Approximate values: calculated results with some random noise added.

Within approximate HSE, the E(2+/+) - E_VBM for the N-P pair (N_O–P_Ge) in α-quartz germanium oxide comes to 0.2 eV.
At the approximate r²SCAN level, the E(d = 4.09 Å) − E(nearest pair) for q = -3 (lowest found) for the C-La pair (C_O–La_Zr) in HfZrO4 (hafnium zirconate) (Pc, monoclinic, atomically ordered alloy) is -0.77 eV.
Checked the approximate HSE complex binding energy for Fermi level at the host's own trapped hole's level (positive if bound) for the Y-H pair (Y_Ca–H_i) in CaF2 (calcium difluoride) (Fm-3m, cubic) (remark: Y_Ca–H_i(+2) is lower with its parts further apart) and got about -0.98 eV.
With exchange and correlation described by approximate HSE, the complex binding energy for neutral pair from neutral constituents (positive if bound) for the W-Zr pair (W_In–Zr_In) in bixbyite indium sesquioxide is about -0.77 eV.
For the F-Ta pair (F_O–Ta_Hf) in HfZrO4 (hafnium zirconate) (Pc, monoclinic, atomically ordered alloy) (remark: F_O–Ta_Hf(-6) may not be converged; some electrons of F_O–Ta_Hf(-6) may be the host's own), approximate HSE gives the E(2-/6-) - E_VBM as about 5.95 eV.
Here the ΔE_c (second layer relative to the first layer) for the In0.125Al0.625Ga0.25As–GaAs heterointerface (substrate: GaAs(110)) is given by approximate HSE06 + spin-orbit coupling as about -0.40 eV.
Result for the Si–vacancy pair (Si_C–V_C) in cubic diamond (carbon), approximate r²SCAN level, complex binding energy for Si_C^{0} + V_C^{0} -> (Si_C–V_C)^{0} (positive if bound): 4.9 eV.
Property: ΔE_c (top layer relative to the bottom layer); system: a MoS2/WSeTe van der Waals heterostructure; approximate r2SCAN+rVV10 with HSE06 band edges value: about -0.93 eV.
Approximate PBE0 puts the E(0/2-) - E_VBM for Sr on Hf's site in HfO2 (Pca21) at 1.74 eV.
In the case of the F-Sc pair (F_O–Sc_Mg) in MgO (magnesia) (remark: at or just beyond a band edge in HSE06), the E_CBM - E(0/-) from approximate HSE is about -0.3 eV.
Within the approximate HSE approximation, the migration energy (E_m) for three-dimensional transport for Sn migration by the interstitial mechanism in InP (F-43m, zinc-blende, charge +2) takes the value 1.4 eV.
Entry for the Os(0001)/La-terminated La2SiO5(010) interface: approximate r2SCAN+rVV10 with HSE06 band edges n-type Schottky barrier = about 2.7 eV.
The metastable E_CBM - E(7+/6+) obtained with approximate HSE for the C-Hf pair (C_O–Hf_Al) in alpha-aluminium oxide (remark: C_O–Hf_Al(+7) may not be converged; the host may rearrange around C_O–Hf_Al(+7)) is 6.71 eV.
Going by approximate r2SCAN (VASP, unrelaxed, k points: 2, spin orbit: False), the ΔE_seg (bulk reference) for the Sn-on-Si defect in atomic layer 4 (site 1, next to 4 Si atoms) of the Si/amorphous Mo0.33Si0.67 junction, sample 2 should be about 0.1 eV.
For N on O's site next to N on O's site in monoclinic ZrO2 (P21/c), approximate HSE gives the E(2+/+) - E_VBM as about 2.8 eV.
Going by approximate HSE, the complex binding energy for neutral pair from neutral constituents (positive if bound) for the C-Si pair (C_B–Si_B) in h-boron nitride (P63/mmc, hexagonal) should be about 0.8 eV.
